| crystal | space group | method | result |
|---|---|---|---|
| H4 Si1 Te1 | Amm2 | ML-HSE06 | electronic part of the relative permittivity (ε_el) 3.55 |
| Cr1 K1 O6 Te1 | P312 | ML-HSE06 | electronic part of the relative permittivity (ε_el) 3.56 |
| CdGa3HgSbSe5 | P1 | ML-r2SCAN | electronic part of the relative permittivity (ε_el) 8.8 |
| As1 O4 Ti1 | I41md | ML-PBEsol+U | electronic part of the relative permittivity (ε_el) 7.03 |
| In5La3O12 | I212121 | ML-r2SCAN and HSE06 | electronic part of the relative permittivity (ε_el) 4.03 |
| AlHfBO5 | C2/m | ML-HSE06 | electronic part of the relative permittivity (ε_el) 3.40 |
| Bi2 Cd1 Mg2 Na2 Se7 | P-31m | ML-r2SCAN | electronic part of the relative permittivity (ε_el) 8.5 |
| Ga2Mo3O12 | Pbcn | ML-r2SCANh | electronic part of the relative permittivity (ε_el) 3.05 |
| RbSrAuTe | C2/c | ML-r2SCAN | electronic part of the relative permittivity (ε_el) 5.98 |
| lanthanum silver oxide (La3AgO6) | P2/m | ML-HSE06, on the structure from r2SCAN | electronic part of the relative permittivity (ε_el) 4.72 |
| cadmium barium oxide (CdBa2O3) | P-421m | ML-B3LYP | electronic part of the relative permittivity (ε_el) 3.93 |
| Co2 Mg1 O11 S2 Sr1 | P21 | ML-r2SCAN | electronic dielectric permittivity ε_el (r2SCAN meta-GGA) 3.81 |
| F6 Pt1 Te1 | R-3 | ML-r2SCAN | electronic dielectric permittivity ε_el (r2SCAN meta-GGA) 3.48 |
| B1 Na1 O2 | R-3m | ML-r2SCAN | electronic part of the relative permittivity (ε_el) 2.30 |
| rubidium cadmium tin germanide (Rb10Cd5Sn2Ge3) | P21/c | ML-HSE06 | electronic part of the relative permittivity (ε_el) 8.3 |
| In8 O5 Sr8 Te15 | P-1 | ML-r2SCAN | electronic dielectric permittivity ε_el (r2SCAN meta-GGA) 6.82 |
| sodium aluminum telluride (NaAlTe2) | Cmc21 | ML-r2SCAN | electronic dielectric permittivity ε_el (r2SCAN meta-GGA) 5.66 |
| Ce(HAsO3)2 | P-3m1 | ML-HSE06 | electronic part of the relative permittivity (ε_el) 3.45 |
| cesium tin arsenide (Cs8SnAs4) | Fd-3m | ML-r2SCAN and r2SCAN+rVV10 | electronic part of the relative permittivity (ε_el) 6.11 |
| GdB3WO9 | Ibam | ML-r2SCAN | electronic part of the relative permittivity (ε_el) 3.51 |
| F2 O7 P2 Y2 | C2 | ML-r2SCAN | electronic part of the relative permittivity (ε_el) 2.85 |
| silver nickel iodide (Ag2Ni3I8) | C2/m | ML-HSE06 | electronic part of the relative permittivity (ε_el) 5.46 |
| calcium cobalt titanium oxide (Ca3CoTi4O12) | P42212 | ML-r2SCANh | electronic part of the relative permittivity (ε_el) 5.26 |
| barium terbium silver selenide (BaTbAgSe3) | C2 | ML-HSE06 | electronic part of the relative permittivity (ε_el) 6.46 |
| scandium tin sulfide (Sc2SnS4) | Pnma | ML-r2SCAN and r2SCAN+rVV10 | electronic part of the relative permittivity (ε_el) 9.0 |
| gadolinium bismuth indium oxide (GdBiIn2O6) | Pmn21 | ML-HSE06, on the structure from r2SCAN | high-frequency dielectric constant (HSE06) 4.88 |
| Ba2 C1 F10 In2 N2 | P-3m1 | ML-r2SCAN | electronic part of the relative permittivity (ε_el) 2.37 |
| strontium iron arsenide (SrFe2As2) | I4/mmm | ML-HSE06 | electronic part of the relative permittivity (ε_el) 14.1 |
| Fr1 Ga3 In1 O1 Se6 | Pbca | ML-r2SCANh | electronic part of the relative permittivity (ε_el) 5.04 |
| H3 Na1 S1 | Pmc21 | ML-r2SCAN | electronic dielectric permittivity ε_el (r2SCAN meta-GGA) 2.59 |
| Ba1 O4 Rb1 Sb1 | Pnma | ML-HSE06, on the structure from r2SCAN | high-frequency dielectric constant (HSE06) 2.93 |
| double perovskite Sr2YSbO6 | - | ML-r2SCAN | electronic dielectric permittivity ε_el (r2SCAN meta-GGA) 3.72 |